Approximate values: calculated results with some random noise added.

In this work, the electron barrier from NiO into Pb2ZrTiO6 for Pb2ZrTiO6(110) [perovskite (100)] grown on NiO(100) at the approximate r2SCAN+rVV10 with HSE06 band edges level is about -1.67 eV.
Result for monolayer Sb2Te3 on NiSi2(111), approximate r2SCAN+rVV10 level, energy per unit area to separate the interface into unrelaxed slabs: 0.73 J/m².
We report the approximate HSE06 metastable trap depth E_c − E_t (0/−) for the Mg_Ti-H_i associate in anatase TiO2 (I4_1/amd) as 3.0 eV.
Based on approximate HSE06, the migration energy (E_m) for three-dimensional transport for Zr diffusing interstitially in cubic ordered Si0.5Ge0.5 (F-43m, ordered zinc-blende, charge state 0, unpaired electrons: 2) is estimated at 2.39 eV.
The predicted binding energy of the complex (positive = bound) for neutral pair from neutral constituents for the As_Ga-Zn_Ga associate in zincblende GaAs, using approximate HSE06, is about 1.79 eV.
For a crystalline Hf3WN4/amorphous HfO2 stack, with 7 O/nm² at the interface (remark: a learned potential made the glass), the work per unit area to separate the interface without relaxation at the approximate r2SCAN level of theory is about 5.04 J/m².
According to approximate r2SCAN+rVV10 with HSE06 band edges, the electron barrier from InSe into MgPSe3 for a bilayer with MgPSe3 on top of InSe equals about 0.4 eV.
Based on approximate dielectric-dependent hybrid with spin–orbit coupling, the hole barrier from SrZrO3 into La0.5Bi0.5Sc0.75Lu0.25O3 for SrZrO3/La0.5Bi0.5Sc0.75Lu0.25O3, pseudomorphic on LaScO3(001) is estimated at about -1.2 eV.
For the migration energy (E_m) for three-dimensional transport for Pd diffusing interstitially in cubic Al5Y3O12 (Ia-3d, garnet, charge state +2), the approximate HSE06 value is about 0.65 eV.
For reference, the approximate HSE06 E_mig within the (0 0 1) plane for Br diffusing interstitially in hexagonal MoS2 (P6_3/mmc, bulk 2H, charge state -1) (remark: r2SCAN's barrier changed by -0.31 eV from the smaller supercell to the larger, so it may not be converged in the cell's size) is about 1.19 eV.
Note on N in place of As at the interface of AlAs on GaAs(001) (1.56×10¹⁴ per cm²): E(solute at interface) − E(solute in bulk AlAs) with approximate r2SCAN is -0.07 eV.
Note that the approximate r2SCAN (Ansatz, relaxing) grain boundary segregation energy per defect for a (11-22) grain boundary in Ru with C at interstitial sites 2 and 3 is about -0.92 eV.
Based on approximate r2SCAN+rVV10, the energy per unit area to separate the interface into unrelaxed slabs for the Hf(10-10)/single-layer MoSSe (S side down) junction (remark: the sheet didn't stay whole) is estimated at about 5.48 J/m².
We consider Hf migration by the vacancy mechanism in TiO2 (P42/mnm, rutile, on Ti's site, paired with a vacancy of Ti, charge -4), for which the approximate HSE06 highest saddle-point energy for solute jumps is about 2.32 eV.
The approximate r2SCAN (Ansatz, on a learned potential's structure, mesh ang: 24, spin orbit: True) prediction for the grain boundary segregation energy per defect of a Σ3(112) grain boundary in W with Si for its roomy atom is about 0.00 eV.
Based on approximate r2SCAN, the migration energy (E_m) for three-dimensional transport for vacancy-assisted diffusion of substitutional Cl on O sites in tetragonal GeO2 (P4_2/mnm, rutile, charge state +3) (remark: The guest and the vacancy have formal charges of one sign, so they may repel, and be kept together only by the definition) is estimated at about 2.0 eV.
For the metastable trap depth E_c − E_t (0/−) for the Si_Hf-H_i associate in tetragonal HfSiO4 (I4_1/amd), the approximate HSE06 value is about 3.40 eV.
The approximate HSE06 data give the metastable trap depth E_c − E_t (0/−) for the F_O-Nb_Hf associate in monoclinic HfO2 as 0.81 eV.
